Surrogate-model predictions

cubic Cu₃VS₄(110)/rhombohedral NdAlO₃(11-20) stack
functional: ML-estimated r²SCAN+rVV10
work of separation: 0.96 J/m²

hexagonal BeO(10-10)/monoclinic SrAl₄O₇(100) stack
functional: ML-estimated r²SCAN+rVV10
work of separation: 0.97 J/m²

orthorhombic CaTi₂O₄(001)/chalcopyrite CuBS₂(103) stack
functional: ML-estimated r²SCAN+rVV10
remark: this method failed a lab check: work of separation
work of separation: 1.69 J/m²

fcc Cu(111)/monoclinic Co₂Al₉(101) stack
functional: ML-estimated r²SCAN+rVV10
work of separation: 2.98 J/m²

hexagonal Tc(0001)/rhombohedral BaNiF₆(10-10) stack
functional: ML-estimated r²SCAN+rVV10
remark: this method failed a lab check: work of separation
work of separation: 1.96 J/m²

bcc Na(110)/rhombohedral B(11-20) stack
functional: ML-estimated r²SCAN+rVV10
remark: this method failed a lab check: work of separation
work of separation: 1.48 J/m²

cubic CoGa(110)/monoclinic MgV₂O₆(001) stack
functional: ML-estimated r²SCAN+rVV10
remark: this method failed a lab check: work of separation
work of separation: 0.84 J/m²

Pm-3n Nb3Sn(110) on R3c BiAlO3(11-20)
functional: ML-estimated r²SCAN+rVV10
remark: this method failed a lab check: work of separation
work of separation: 3.93 J/m²

cubic Pd₃Sn(100)/trigonal Ta₂C(10-10) stack
functional: ML-estimated r²SCAN+rVV10
work of separation: 5.05 J/m²

monoclinic ZrTe₃(10-1)/cubic FeCo(110) stack
functional: ML-estimated r²SCAN+rVV10
work of separation: 2.06 J/m²

Pm-3m Sc3InN(111) on F-43m GaSb(110)
functional: ML-estimated r²SCAN+rVV10
remark: this method failed a lab check: work of separation
work of separation: 1.89 J/m²

orthorhombic TiGe₂(010)/rhombohedral ZnTiO₃(0001) stack
functional: ML-estimated r²SCAN+rVV10
remark: this method failed a lab check: work of separation
work of separation: 1.14 J/m²